These calculated values have been blurred a little, so none is exact.

Here the electron barrier for a Hf5Sn3 contact on gallium arsenide (100) (remark: this method failed its lab check) is given by approximate r2SCAN with HSE06 band edges as about 0.6 eV.
As for a solid solution of sulfur in titanium at a temperature of 600 K, the free energy of segregation to grain boundaries with approximate DFT (r2SCAN) comes out at -0.16 eV.
The short answer is that the approximate DFT (r2SCAN) free energy of segregation to grain boundaries for P in Pd at 400 K is -1.42 eV.
Within approximate hybrid DFT (HSE06), the top of the highest hop in which the guest moves for the Ca–vacancy pair moving on the In sublattice in zinc-blende indium monophosphide (F-43m, q = -4) (remark: The guest and the vacancy have formal charges of one sign, so they may repel, and be kept together only by the definition) comes to about 0.71 eV.
We report the approximate DFT (r2SCAN) migration barrier (in all three dimensions) for Fe_{i} migration in bixbyite indium sesquioxide (Ia-3, q = +2, unpaired electrons: 4) as about 0.74 eV.
With exchange and correlation described by approximate HSE06 + SOC, the hole barrier from the first layer into the second for In0.625Al0.375P/InP on InP(110) is about 0.00 eV.
For a system consisting of I in Mo at 600 K, the approximate DFT (r2SCAN) segregation energy at the deepest site is about -1.89 eV.
Modelling cubic gallium antimonide (110) covered by hexagonal beryllium oxide (11-20) with approximate r2SCAN+rVV10 with HSE06 band edges, one finds that the conduction offset (film less substrate) is about 4.78 eV.
Result for Ag_{i} migration in orthorhombic yttrium(III) fluoride (Pnma, q = 0, unpaired electrons: 1), approximate hybrid DFT (HSE06) level, migration barrier (along [0 1 0]): 0.9 eV.
Here the migration barrier (in all three dimensions) for Zr_{i} migration in rock-salt magnesium monoxide (Fm-3m, q = +4) (remark: 1 of the search's elastic bands or relaxations gave no result, which could hide a lower path; r2SCAN's barrier changed by -0.43 eV from the smaller supercell to the larger, so it may not be converged in the cell's size) is given by approximate hybrid DFT (HSE06) as 3.45 eV.
If approximate DFT (r2SCAN) is used for Cu as an interstitial at the interface of In0.5Al0.5P on In0.5Ga0.5P(001) (0.78×10¹⁴ per cm²), the resulting segregation energy (from the interior of In0.5Ga0.5P) is about -0.24 eV.
